Estimates from a network trained on simulations for real and hypothetical materials (not first-principles results)

Ga2 P4 Sr3 (C2/c), Sr-site La (LaSr), under the most favorable growth conditions for the defect
functional: ML-r2SCAN with HSE06 band edges
remark: further charges may be stable
defect formation energy ΔHD,q (q = +1, EF = EV): -0.38 eV

K2ZnCrF6 (Fm-3m)
functional: ML-hybrid DFT (HSE06)
predicted direct band gap: 3.58 eV

Mo1 O24 P6 Ta3 (C2)
functional: ML-r2SCAN+U shifted to the HSE06 gap
ideal solar cell efficiency η (thickness L = 0.5 μm, direct absorption): 4.9 %

Al2 Ru3 Zn2 (C2/m)
functional: ML-DFT (r2SCAN)
average interband ε₂ between 800 and 2500 nm: 33.3

Ag1 Mg6 Sc1 (P-6m2)
functional: ML-DFT (r2SCAN)
transverse wave speed cT: 2.67 km/s

Sr3La5Ga2Si4Ge (Cmm2)
functional: ML-DFT (r2SCAN)
elastic tensor component C11: 98 GPa

F1 H3 O3 P1 Rb1 (P2₁/c)
functional: ML-r2SCAN and r2SCAN+rVV10
lattice contribution to the static dielectric constant: 2.81

Ag3 Cs3 Te8 V2 (P-42m)
functional: ML-r2SCAN+rVV10
energy separation between the two lowest conduction bands: 0.01 eV